# Properties predicted by machine learning for possibly hypothetical materials (not calculations)

When Ga₃V(101) surface (I4/mmm) is calculated with ML-r²SCAN+rVV10, the surface formation energy is 1.69 J/m².
We ran ML-r²SCAN+rVV10 with HSE06 band edges on monolayer GaSe on HfSiS (remark: this method failed a lab check) and found that its φBn is 1.40 eV.
We ran ML-r²SCAN with HSE06 band edges on Pd(Y) in N₃WY (R3̄) (optimal growth conditions for forming the defect) (remark: further charges may be stable) and found that its formation energy with the Fermi level at midgap is 3.43 eV.
We ran ML-r²SCAN+rVV10 on amorphous As₁₅Se₈₅ (remark: a learned potential made the glass) and found that its formation energy is 0.06 eV/atom.
When Cs₃F₁₂La (R3̄c) is calculated with ML-r2SCAN, the electron effective mass m* is 26.1 m₀.
We ran ML-r2SCAN on the a-SiO₂/a-HfO₂ heterostructure with a ternary oxide interlayer of 50 cation% Nb and 50 cation% Tm (remark: a learned potential made the glass; this method failed a lab check; the HfO2 is largely crystalline) and found that its ΔVt is -0.078 V.
We ran ML-r²SCAN+rVV10 on monolayer HfSe2 on Pd(111) and found that its unrelaxed work of separation W_sep is 1.23 J/m².
When BiPSn₂ (I4̄2d) is calculated with ML-r²SCAN+rVV10, the formation enthalpy is 0.12 eV/atom.
When AlInPdRu (Pmmm) is calculated with ML-r2SCAN, the G is 81 GPa.
We ran ML-PBEsol on Li2Co2BSr3 (Cm) and found that its G is 11.2 GPa.
We ran ML-HSE06 with spin–orbit coupling on Si0.09375Ge0.90625/In0.5625Al0.4375P on Ge(110) (remark: this method failed a lab check) and found that its valence-band edge of Si₀.₀₉₃₇₅Ge₀.₉₀₆₂₅ above that of In₀.₅₆₂₅Al₀.₄₃₇₅P is 1.19 eV.
We ran ML-r²SCAN with HSE06 band edges on La(Sr) in CSr₂ (Fm3̄m) (optimal growth conditions for forming the defect) (remark: further charges may be stable) and found that its formation energy with the Fermi level at midgap is -0.35 eV.
When AlNbSiTi (P3̄1m) is calculated with ML-r2SCAN, the formation enthalpy is -0.51 eV/atom.
When W vacancy in WS2 (R3m) is calculated with ML-r²SCAN+rVV10 with HSE06 band edges (remark: further charges may be stable), the (-/0) defect level above the top of the valence band is 0.31 eV.
When CaDyScSe₄ (P2/m) is calculated with ML-r²SCAN, quasi-harmonic to first order, the r²SCAN orientation-averaged coefficient of linear thermal expansion at 300 K is 11.9 ppm/K.
When As₆Ba₅Pb₆Ru₆Y₃(101̄0) surface (P3̄m1) is calculated with ML-r2SCAN, the work function Φ is 3.14 eV.
When La2ScRh4Hf (I4/mmm) is calculated with ML-r2SCAN, the K0 is 111 GPa.
We ran ML-r2SCAN on the Fe_Ge–Ge_Fe double antisite in Fe₃Ge (P6₃/mmc) (charge: 0) and found that its swap energy ΔE_swap for two nearby atoms is 1.63 eV.
When Cu migration by the vacancy mechanism in Cu2ZnGeO4 (I-4) (charge: 1, path: the easiest) is calculated with ML-r²SCAN on a learned potential's paths, the barrier height for migration is 0.46 eV.
When BaGe₄O₁₂Ra₃ (P2₁3) is calculated with ML-r2SCAN, the optical permittivity ε_opt is 3.15.
When Mg₄N₁₂P₆Se (I4̄3m) is calculated with ML-r2SCAN, the formation enthalpy is -1.08 eV/atom.
When Bi₄Br₉Cl₉Cs₆ (P2₁) is calculated with ML-r²SCAN+rVV10, the mh is 1.31 m₀.
We ran ML-HSE06 on Co₇La₃Mg₂ (P3) and found that its estimated energy band gap is 0.00 eV.
We ran ML-r²SCAN+rVV10 on Cl₆LiRbTi (P312) and found that its electron effective mass m* is 12.8 m₀.